Estimates for ideal, clean interfaces

Pm-3m TbHg(110) on Pmmn Ag3Sn(001); ML-predicted r2SCAN+rVV10; work of separation 1.84 J/m²
hexagonal MgTe (11-20)/tetragonal WO3 (001) stack; ML-predicted r2SCAN+rVV10; work of separation 0.9 J/m²
I4/m Nb5Se4(110) on Pnnm CaCl2(010); ML-predicted r2SCAN+rVV10 (remark: this method failed a lab check: work of separation); work of separation 0.36 J/m²
monoclinic ScAl3N4 (010) [wurtzite (11-20)]/antifluorite K2Te (111) stack; ML-predicted r2SCAN+rVV10; work of separation 0.5 J/m²
cubic YIr2 (110)/orthorhombic BaPd (010) stack; ML-predicted r2SCAN+rVV10; work of separation 2.26 J/m²
orthorhombic Cu2GeTe3 (101)/WC-type ZrTe (10-10) stack; ML-predicted r2SCAN+rVV10; work of separation 0.46 J/m²
rhombohedral Pt3Te4 (0001)/cubic Pd3Sn (110) stack; ML-predicted r2SCAN+rVV10; work of separation 1.77 J/m²
Pmmn CrSBr(001) on P42/mnm MgSb2O6(101); ML-predicted r2SCAN+rVV10; work of separation 0.28 J/m²
MgCu2-type YNi2 (110)/γ-Ni (100) stack; ML-predicted r2SCAN+rVV10; work of separation 4.29 J/m²
F-43m InSb(100) on P42/mnm TiO2(100); ML-predicted r2SCAN+rVV10; work of separation 0.51 J/m²
MgCu2-type NdPt2 (111)/hexagonal AgCoO2 (0001) stack; ML-predicted r2SCAN+rVV10 (remark: this method failed a lab check: work of separation); work of separation 3.5 J/m²
monoclinic TaSe3 (10-2)/cubic AuZn (100) stack; ML-predicted r2SCAN+rVV10; work of separation 1.26 J/m²